Compound & Functional & Remark & Result \\
\hline
Ga$_{0.1875}$In$_{0.8125}$P/In$_{0.125}$Al$_{0.0625}$Ga$_{0.8125}$As heterojunction grown on In$_{0.625}$Al$_{0.375}$As(001) & ML-HSE06 with spin–orbit coupling & this method failed a lab check & CBO (In$_{0.125}$Al$_{0.0625}$Ga$_{0.8125}$As − In$_{0.8125}$Ga$_{0.1875}$P) -0.19 eV \\
GaSb$_{0.9375}$As$_{0.0625}$/Al$_{0.125}$In$_{0.875}$P heterojunction grown on In$_{0.125}$Al$_{0.875}$As(001) & ML-HSE06 with spin–orbit coupling & this method failed a lab check & CBO (In$_{0.875}$Al$_{0.125}$P − GaAs$_{0.0625}$Sb$_{0.9375}$) -0.21 eV \\
GaSb$_{0.9375}$As$_{0.0625}$/AlSb heterojunction grown on InSb(110) & ML-HSE06 with spin–orbit coupling & this method failed a lab check & CBO (AlSb − GaAs$_{0.0625}$Sb$_{0.9375}$) 0.98 eV \\
In$_{0.1875}$Al$_{0.5}$Ga$_{0.3125}$Sb/Al$_{0.6875}$Ga$_{0.3125}$As$_{0.4375}$Sb$_{0.5625}$ heterojunction grown on AlP$_{0.3125}$Sb$_{0.6875}$(001) & ML-HSE06 with spin–orbit coupling & this method failed a lab check & CBO (Al$_{0.6875}$Ga$_{0.3125}$As$_{0.4375}$Sb$_{0.5625}$ − In$_{0.1875}$Al$_{0.5}$Ga$_{0.3125}$Sb) 0.06 eV \\
In$_{0.375}$Al$_{0.625}$As$_{0.75}$P$_{0.25}$/In$_{0.5}$Al$_{0.5}$P$_{0.5}$Sb$_{0.5}$ heterojunction grown on InP(110) & ML-HSE06 with spin–orbit coupling & this method failed a lab check & CBO (In$_{0.5}$Al$_{0.5}$P$_{0.5}$Sb$_{0.5}$ − In$_{0.375}$Al$_{0.625}$As$_{0.75}$P$_{0.25}$) 0.15 eV \\
Zn$_{0.875}$Mg$_{0.125}$Se$_{0.9375}$Te$_{0.0625}$/Ga$_{0.3125}$Al$_{0.6875}$As heterojunction grown on GaAs(001) & ML-HSE06 with spin–orbit coupling & this method failed a lab check & CBO (Al$_{0.6875}$Ga$_{0.3125}$As − Zn$_{0.875}$Mg$_{0.125}$Se$_{0.9375}$Te$_{0.0625}$) 0.28 eV \\
Ge/Ga$_{0.25}$Al$_{0.75}$Sb heterojunction grown on GaSb(001) & ML-HSE06 with spin–orbit coupling & this method failed a lab check & CBO (Al$_{0.75}$Ga$_{0.25}$Sb − Ge) 1.20 eV \\
Al$_{0.875}$Ga$_{0.125}$As$_{0.75}$Sb$_{0.25}$/Al$_{0.375}$In$_{0.625}$As heterojunction grown on Al$_{0.0625}$Ga$_{0.9375}$Sb(001) & ML-HSE06 with spin–orbit coupling & this method failed a lab check & CBO (In$_{0.625}$Al$_{0.375}$As − Al$_{0.875}$Ga$_{0.125}$As$_{0.75}$Sb$_{0.25}$) -0.43 eV \\